Properties predicted by machine learning.

MgCa3Ge5O14 (P321, No. 150) was studied in ML-r²SCAN, where its hole Fröhlich coupling constant equals 10.5.
Nb5Ti7 (Immm, No. 71) was studied in ML-r²SCAN, where its position of the lowest plasmon resonance equals 9.8 eV.
Within ML-r2SCAN and HSE06, SrV2O6 (C222) is found to have a maximum polar LO phonon wavenumber of 1039 1/cm.
ZnMg8Sr4Si6Ge (P-4m2, No. 115) was studied in ML-r²SCAN, where its energy width ΔE of the hyperbolic window equals 0.729 eV.
In4Zn2LaBa2P6 (P2_1/c, No. 14) was studied in ML-r2SCAN+SOC, where its VB spin splitting equals 0.00 meV.
Within ML-GGA-PBEsol, NiCo4Se5S5 (C2/m, No. 12) is found to have a D(EF) of 0.465 per eV per atom.
PtZr2Se6 (C2/m, No. 12) was studied in ML-r2SCAN+rVV10, where its worst-axis resistivity scaling figure of merit ρ0 × λ equals 681 ×10⁻¹⁶ Ω m².
Mo3GaZn4Sr2 (P-4m2, No. 115) was studied in ML-r²SCAN, where its unscreened intraband plasma energy equals 3.27 eV.